Machine-learning estimates for known or invented materials (not simulated directly)

ML-r2SCAN predicts that InAlP2(001) with a Ti2Pd overlayer has an interfacial energy of -0.27 J/m².
ML-r2SCAN gives AlAs(001) with a NbO overlayer an interfacial energy of -0.80 J/m².
ML-r2SCAN gives GaP(001) with a VN overlayer an interfacial energy of 1.01 J/m².
ML-r2SCAN predicts that AuSn on Si(111), with segregated In has an interfacial energy of 0.61 J/m².
ML-r2SCAN predicts that Si(001) with a Lu5Si3 overlayer, with Zr segregation has an interfacial energy of 0.65 J/m².
ML-r2SCAN predicts that In2AsP(110) with a ScRh overlayer has an interfacial energy of 0.21 J/m².
ML-r2SCAN gives AlGaSb2(001) with a MgLa overlayer an interfacial energy of -1.62 J/m².
ML-r2SCAN gives SiGe(110) with an YRh2 overlayer an interfacial energy of -0.38 J/m².
ML-r2SCAN gives Cd2SeTe(001) with a VPd3 overlayer an interfacial energy of 0.55 J/m².
ML-r2SCAN predicts that SiGe(110) with a PdH overlayer has an interfacial energy of -0.86 J/m².
ML-r2SCAN predicts that InGaAs2(001) with a TaB overlayer has an interfacial energy of 1.89 J/m².
ML-r2SCAN gives BePd on ZnO(0001) an interfacial energy of -1.86 J/m².
ML-r2SCAN predicts that diamond(001) with a RhGa overlayer has an interfacial energy of 4.22 J/m².
ML-r2SCAN gives VNi3 on AlGaAs2(110) an interfacial energy of 0.96 J/m².
ML-r2SCAN gives AlN(000-1) with an InP3 overlayer an interfacial energy of 1.96 J/m².
ML-r2SCAN gives 6H-SiC(000-1) with a Gd overlayer an interfacial energy of 0.73 J/m².